Surrogate-model predictions

We ran ML-estimated r²SCAN+rVV10 on the I4/mmm TaNi$_2$ (110)/C2/m Ni$_3$Sn$_4$ (20$\bar{1}$) interface and found that its work of separation per unit area is 3.24 J m⁻².

We ran ML-estimated r²SCAN+rVV10 on Pm-3m RuAl(100) on P21/c ZrO2(110) (remark: this method failed a lab check: work of separation) and found that its work of separation per unit area is 2.03 J m⁻².

When Pnma TiB(001) on Fm-3m Mg2Si(110) is calculated with ML-estimated r²SCAN+rVV10 (remark: this method failed a lab check: work of separation), the work of separation per unit area is 2.57 J m⁻².

When the P4/mcc NbTe$_4$ (100)/Pbam Ti$_9$Se$_2$ (010) interface is calculated with ML-estimated r²SCAN+rVV10, the work of separation per unit area is 1.65 J m⁻².

We ran ML-estimated r²SCAN+rVV10 on the Pm$\bar{3}$m YMg (100)/Pmn2$_1$ Cu$_3$PSe$_4$ (010) interface (remark: this method failed a lab check: work of separation) and found that its work of separation per unit area is 4.04 J m⁻².

We ran ML-estimated r²SCAN+rVV10 on PtAl(111) [P213] on Rb2PtCl6(111) [Fm-3m] (remark: this method failed a lab check: work of separation) and found that its work of separation per unit area is 0.86 J m⁻².

When the P2$_1$/m Zn$_3$Mo$_2$O$_9$ (001)/P$\bar{3}$m1 La$_2$O$_3$ (0001) interface is calculated with ML-estimated r²SCAN+rVV10, the work of separation per unit area is 1.28 J m⁻².

When Fd-3m LuIr2(100) on R-3m Bi4Se3(0001) is calculated with ML-estimated r²SCAN+rVV10, the work of separation per unit area is 2.04 J m⁻².

When I41/amd GdVO4(100) on F-43m BeSe(111)A is calculated with ML-estimated r²SCAN+rVV10, the work of separation per unit area is 1.23 J m⁻².

We ran ML-estimated r²SCAN+rVV10 on the Re (0001)–Sc$_2$O$_3$ (110) interface (remark: this method failed a lab check: a work of adhesion's change between two substrates) and found that its interface separation energy is 1.52 J m⁻².

We ran ML-estimated r²SCAN+rVV10 on Fm-3m VN(100) on I4/mmm Y2BiO2(001) and found that its work of separation per unit area is 2.05 J m⁻².

We ran ML-estimated r²SCAN+rVV10 on C2/c Cu6Sn5(100) on I-42d CuInSe2(110) (remark: this method failed a lab check: work of separation) and found that its work of separation per unit area is 0.89 J m⁻².